monoclinic Mg25Al2O28 (1 0 0) surface in C2/m, monoclinic, from the bulk band edges; ML-HSE; ionization energy 5.98 eV